crystal; space group; functional; spin-splitting coefficient α for conduction electrons [eV Å]
Ba4RuTiNb3O15; Cc; ML-r2SCAN with spin–orbit coupling; 0.0779
Mg4TeSe2S; P-4m2; ML-r2SCAN with spin–orbit coupling; 0.0675
monoclinic Li6Si5Ag4Hg5Te15Se5; Cm, No. 8; ML-r2SCAN with spin–orbit coupling; 0.3873
monoclinic Li2YLaF8; P2/m, No. 10; ML-r2SCAN with spin–orbit coupling; 0.0000